Estimates, from a fitted model

Table. ML-estimated θ_D [K].
KGd(WS4)2, 193
silver tetraiodocadmate, 91.0
LaRh<sub>4</sub>Sb<sub>12</sub>, 263
Ba2YRhO6, 419
BaLu<sub>2</sub>Bi<sub>2</sub>, 167
WPt<sub>2</sub>Sn, 199
Sr4Cu3Ge20, 273
CdNi<sub>3</sub>B, 366
SrAl0.89Ga0.11Ge, 265
BaNi<sub>2</sub>, 177
SrRhSb, 235
MnGaBi<sub>3</sub>, 125
Cu<sub>0.03</sub>As<sub>1.69</sub>Pt<sub>0.25</sub>Te<sub>2.94</sub>, 178
Nb0.97V0.03C (Fm-3m), 780
SmNi0.78Bi0.624As1.456, 250
NaAl<sub>0.98</sub>SiGa<sub>0.014</sub>, 376
Ba<sub>2</sub>Cd<sub>2</sub>Fe<sub>2</sub>SO<sub>10</sub>, 337
Zr<sub>2</sub>RhCaS<sub>2</sub>, 306
TbGa<sub>2</sub>Ir<sub>3</sub>, 322
GaCo3, 368
Zr<sub>2</sub>Al<sub>0.5</sub>Bi<sub>0.5</sub>C, 424
terbium sesquiselenide, 239
MgBiAu, 164
CeBiMoO<sub>6</sub> (P2<sub>1</sub>/c, #14), 312